{"compound": "Co₉Cu₆NiPd₂Se₂₄", "space_group": "No. 174", "method": "ML-r²SCAN", "shear modulus of elasticity [GPa]": 35.7}
{"compound": "amorphous SiO2/HfO2 with an oxide layer of 50% Tm and 50% W", "method": "ML-r²SCAN", "remark": "a learned potential made the glass; this method failed a lab check; the HfO2 is largely crystalline", "V_t shift [V]": -0.120}
{"compound": "Ba₈Bi₄O₁₇", "space_group": "No. 1", "method": "ML-PBEsol+U", "static k value": 26.3}
{"compound": "Sc₆Co₁₆Zn₇", "space_group": "No. 225", "method": "ML-r²SCAN", "intrinsic resistivity at 300 K [uOhm cm]": 57}
{"compound": "Tl2Ni3S4", "space_group": "Fmmm", "method": "ML-r²SCAN", "remark": "without LO-TO splitting", "highest phonon wavenumber at q = 0 (without LO–TO splitting) [cm⁻¹]": 381}
{"compound": "Ni₃As₂O₈(100) surface", "space_group": "No. 14", "method": "ML-r²SCAN", "VBM depth below vacuum [eV]": 7.39}
{"compound": "CuNi2Te3Pd", "space_group": "R3", "method": "ML-r2SCAN+rVV10", "shear modulus of elasticity [GPa]": 30.7}
{"compound": "BaMg2Sb2", "space_group": "P-3m1", "system": "(01-13) surface", "method": "ML-r²SCAN", "E_surf [J m⁻²]": 0.52}
{"compound": "a-Zr₂₄.₆Ti₃.₇Hf₃Al₂.₄O₆₆.₃", "method": "ML-r2SCAN+rVV10", "remark": "a learned potential made the glass", "ΔE_form [eV/atom]": -3.61}
{"compound": "Nb₃SbBr₃Cl₄", "space_group": "No. 156", "method": "ML-r2SCAN+rVV10", "formation enthalpy [eV/atom]": -1.24}
{"compound": "Sb₃GeTe₆ bilayer", "method": "ML-r2SCAN+rVV10", "remark": "this method failed a lab check", "work of separation [J m⁻²]": 0.345}
{"compound": "Sr₃Co₂Ga₄", "space_group": "No. 12", "method": "ML-r²SCAN", "Drude plasma energy ħΩ_p [eV]": 1.88}
{"compound": "Ba₃TlCuAg₂SnS₈", "space_group": "No. 95", "method": "ML-HSE", "estimated E_gap [eV]": 1.27}
{"compound": "Mg₃Ta₂V₄O₁₅(211̄) surface", "space_group": "No. 3", "method": "ML-r²SCAN", "VBM depth below vacuum [eV]": 4.77}
{"compound": "amorphous silicon-antimony-tellurium-sulfur (7 at.% Si, 11 at.% Sb, 60 at.% Te and 22 at.% S)", "method": "ML-r2SCAN+D3", "remark": "a learned potential made the glass", "estimated E_g (without band tails) [eV]": 1.09}
{"compound": "ZnCaS₂(010) surface", "space_group": "No. 26", "method": "ML-r²SCAN", "VBM depth below vacuum [eV]": 5.70}
{"compound": "interface of CaHfO₃ with NaSbO₃ (substrate: Ba₀.₅Sr₀.₅Hf₀.₂₅Sn₀.₇₅O₃(001))", "method": "an ML model of a dielectric-dependent hybrid + SOC", "remark": "this method failed a lab check", "conduction-band offset (second layer minus the first layer) [eV]": -4.04}
{"compound": "MoMn2Hf3B3", "space_group": "Pmma", "system": "(311) surface", "method": "ML-r²SCAN", "work function [eV]": 4.07}
{"compound": "Sr₃MgIn₆SnAs₈", "space_group": "No. 156", "method": "ML-HSE06 with spin-orbit coupling where it matters, over all directions", "electron effective mass m* [m_0]": 0.140}
{"compound": "Ga₆Si₂As₃C₂S₃", "space_group": "No. 14", "method": "an ML model of an optimally tuned hybrid with spin-orbit coupling", "estimated E_gap [eV]": 1.97}
{"compound": "NH₄NaGeP₂O₇·3H₂O(010) surface", "space_group": "No. 9", "system": "from the bulk band edges", "method": "ML-r2SCAN+U", "VBM depth below vacuum [eV]": 7.10}
{"compound": "AgCuCdGeSe₄", "space_group": "No. 82", "system": "vanadium replacing germanium, at the defect's most favorable μ limit", "method": "ML-r2SCAN+rVV10 with HSE06 band edges", "remark": "further charges may be stable", "E_form (E_F at midgap) [eV]": 1.01}
{"compound": "Mg₂SbP₃", "space_group": "No. 36", "system": "Al(Mg) center", "method": "ML-r2SCAN with HSE06 band edges", "remark": "further charges may be stable", "E(+/0) - E_VBM [eV]": 2.05}
{"compound": "Na₂Tl₂InAgS₄", "space_group": "No. 1", "method": "ML-HSE06 with spin-orbit coupling where it matters, averaged at 300 K, over all directions", "⟨m_h*⟩ (HSE06) [m_0]": 0.79}
{"compound": "CaCuCrS₃(001) surface", "space_group": "No. 11", "system": "from the bulk band edges", "method": "ML-HSE", "VBM depth below vacuum [eV]": 5.58}
{"compound": "BT2", "space_group": "No. 84", "method": "ML-DD-RSH-CAM", "estimated E_gap [eV]": 5.44}
{"compound": "PbNb₂O₂F₈", "space_group": "No. 2", "method": "ML-r2SCAN and r2SCAN+rVV10", "high-frequency dielectric constant ε_∞": 3.20}
{"compound": "tetragonal Cu₂S(100) grown on tetragonal CuGaS₂(101)", "method": "ML-r2SCAN+rVV10", "remark": "this method failed a lab check", "work of separation [J m⁻²]": 0.73}
{"compound": "ZrGe₂/AlGaAs₂(001)", "method": "ML-r2SCAN with HSE06 band edges", "remark": "this method failed a lab check", "barrier height Φ_Bn [eV]": 0.89}
{"compound": "Sb₃Pd/HfO₂ stack, with 4.5 interfacial O atoms per nm²", "method": "ML-r²SCAN", "remark": "a learned potential made the glass", "unrelaxed work of adhesion [J m⁻²]": 2.02}
{"compound": "metallic silver", "space_group": "No. 194", "system": "Ti at infinite dilution", "method": "ML-r²SCAN", "E_sol relative to the pure solute element [eV]": 0.63}
{"compound": "BaSrSeS", "space_group": "No. 160", "method": "ML-r2SCAN and r2SCAN+rVV10", "high-frequency dielectric constant ε_∞": 4.59}